Surrogate-model predictions for known or invented materials (not first-principles results)

With ML-r2SCAN+rVV10 with HSE06 band edges, we obtain for I41md NbAs(001) on P-4m2 AlInAs2(001) [zincblende (100)] (remark: this method failed a lab check) an n-type Schottky barrier of 0.6 eV.